# ML estimates for known or invented materials (not calculations)

At the ML-r2SCAN with HSE06's shift level, glassy Si–B–O–N (25.5 at.% Si, 12 at.% B, 49.4 at.% O and 13.1 at.% N) (remark: a learned potential made the glass; this method failed a lab check) shows a predicted Tauc band gap of 5.7 eV.

According to ML-r2SCAN with HSE06's shift, glassy Ta₂₂.₇Si₄.₇Te₂.₁O₇₀.₅ (remark: a learned potential made the glass; this method failed a lab check) has a predicted Tauc band gap of 4.6 eV.

According to ML-r2SCAN with HSE06's shift, amorphous Ta45Bi37Zn11Al7 oxide (remark: a learned potential made the glass; this method failed a lab check) has a predicted Tauc band gap of 4.1 eV.

According to ML-r2SCAN with HSE06's shift, glassy Hf₃₀.₂Pb₃.₅La₁O₆₅.₃ (remark: a learned potential made the glass; this method failed a lab check) has a predicted Tauc band gap of 4.6 eV.

According to ML-r2SCAN with HSE06's shift, glassy AsSbSeS (atomic ratio As:Sb:Se:S = 6:24:15:55) (remark: a learned potential made the glass; this method failed a lab check) has a predicted Tauc band gap of 1.6 eV.

At the ML-r2SCAN with HSE06's shift level, amorphous Ge36Sb30Se34 (remark: a learned potential made the glass; this method failed a lab check) shows a predicted Tauc band gap of 0.4 eV.

At the ML-r2SCAN with HSE06's shift level, glassy Y₁₅.₃Al₁₄.₁Hf₅.₄Zr₃.₄O₆₁.₈ (remark: a learned potential made the glass; this method failed a lab check) shows a predicted Tauc band gap of 5.6 eV.

According to ML-r2SCAN with HSE06's shift, melt-quenched amorphous AgZnSb (atomic ratio Ag:Zn:Sb = 49:34:17) (remark: a learned potential made the glass; this method failed a lab check) has a predicted Tauc band gap of 1.5 eV.

According to ML-r2SCAN with HSE06's shift, glassy Nb₂₀.₉Ba₁₃.₄O₆₅.₇ (remark: a learned potential made the glass; this method failed a lab check) has a predicted Tauc band gap of 4.7 eV.

According to ML-r2SCAN with HSE06's shift, a-Pb-Bi-Te-O (cation ratio Pb:Bi:Te = 48:29:23) (remark: a learned potential made the glass; this method failed a lab check) has a predicted Tauc band gap of 3.0 eV.

According to ML-r2SCAN with HSE06's shift, amorphous In38Ge21Sb10S31 (remark: a learned potential made the glass; this method failed a lab check) has a predicted Tauc band gap of 0.4 eV.

According to ML-r2SCAN with HSE06's shift, glassy Si₂₁.₂Bi₆.₄Ti₄.₉Ca₂.₈O₆₄.₇ (remark: a learned potential made the glass; this method failed a lab check) has a predicted Tauc band gap of 4.4 eV.

At the ML-r2SCAN with HSE06's shift level, amorphous Al93Te7 oxide (remark: a learned potential made the glass; this method failed a lab check) shows a predicted Tauc band gap of 4.9 eV.

According to ML-r2SCAN with HSE06's shift, amorphous Si29Te71 (remark: a learned potential made the glass; this method failed a lab check) has a predicted Tauc band gap of 1.1 eV.

At the ML-r2SCAN with HSE06's shift level, amorphous Sb30In29Sn23W18 oxide (remark: a learned potential made the glass; this method failed a lab check) shows a predicted Tauc band gap of 3.3 eV.

At the ML-r2SCAN with HSE06's shift level, glassy Si–La–Y–O–N (23.5 at.% Si, 15.2 at.% La, 2.5 at.% Y, 29.4 at.% O and 29.4 at.% N) (remark: a learned potential made the glass; this method failed a lab check) shows a predicted Tauc band gap of 4.1 eV.

According to ML-r2SCAN with HSE06's shift, glassy Ti₂₂.₇Hf₁₀.₇O₆₆.₇ (remark: a learned potential made the glass; this method failed a lab check) has a predicted Tauc band gap of 4.1 eV.

According to ML-r2SCAN with HSE06's shift, glassy Pb₁₆.₆Ta₈.₉Y₇.₇Hf₅.₄O₆₁.₃ (remark: a learned potential made the glass; this method failed a lab check) has a predicted Tauc band gap of 3.5 eV.

At the ML-r2SCAN with HSE06's shift level, glassy SnAsTe (atomic ratio Sn:As:Te = 8:73:19) (remark: a learned potential made the glass; this method failed a lab check) shows a predicted Tauc band gap of 0.5 eV.

According to ML-r2SCAN with HSE06's shift, amorphous Pd64Zr36 oxide (remark: a learned potential made the glass; this method failed a lab check) has a predicted Tauc band gap of 3.4 eV.

According to ML-r2SCAN with HSE06's shift, glassy Mg₄₅.₁Ga₃.₉O₅₁ (remark: a learned potential made the glass; this method failed a lab check) has a predicted Tauc band gap of 4.0 eV.

At the ML-r2SCAN with HSE06's shift level, glassy SiAsS (atomic ratio Si:As:S = 12:37:51) (remark: a learned potential made the glass; this method failed a lab check) shows a predicted Tauc band gap of 1.9 eV.

According to ML-r2SCAN with HSE06's shift, amorphous N87La13 oxide (remark: a learned potential made the glass; this method failed a lab check) has a predicted Tauc band gap of 4.5 eV.

According to ML-r2SCAN with HSE06's shift, glassy Al₂₆.₄Lu₁₃.₆O₆₀ (remark: a learned potential made the glass; this method failed a lab check) has a predicted Tauc band gap of 5.6 eV.

At the ML-r2SCAN with HSE06's shift level, glassy B₃₂.₉Li₄.₅Si₃.₇O₅₈.₉ (remark: a learned potential made the glass; this method failed a lab check) shows a predicted Tauc band gap of 7.8 eV.

According to ML-r2SCAN with HSE06's shift, glassy Ge₂₁.₈Nb₇.₄Ti₂.₉O₆₇.₉ (remark: a learned potential made the glass; this method failed a lab check) has a predicted Tauc band gap of 4.7 eV.

At the ML-r2SCAN with HSE06's shift level, amorphous Ti89Ni11 oxide (remark: a learned potential made the glass; this method failed a lab check) shows a predicted Tauc band gap of 3.9 eV.

According to ML-r2SCAN with HSE06's shift, glassy Hf₁₆.₈Sc₈.₉Ga₅.₄Ti₄.₆O₆₄.₃ (remark: a learned potential made the glass; this method failed a lab check) has a predicted Tauc band gap of 4.4 eV.

At the ML-r2SCAN with HSE06's shift level, glassy Si–Zr–O–N (27.7 at.% Si, 9.7 at.% Zr, 37.5 at.% O and 25 at.% N) (remark: a learned potential made the glass; this method failed a lab check) shows a predicted Tauc band gap of 3.9 eV.

According to ML-r2SCAN with HSE06's shift, glassy LaZrAsSe (atomic ratio La:Zr:As:Se = 13:8:18:61) (remark: a learned potential made the glass; this method failed a lab check) has a predicted Tauc band gap of 1.8 eV.

At the ML-r2SCAN with HSE06's shift level, glassy GeTeSe (atomic ratio Ge:Te:Se = 22:43:35) (remark: a learned potential made the glass; this method failed a lab check) shows a predicted Tauc band gap of 1.0 eV.

According to ML-r2SCAN with HSE06's shift, amorphous Si62La33Ni5 oxide (remark: a learned potential made the glass; this method failed a lab check) has a predicted Tauc band gap of 6.1 eV.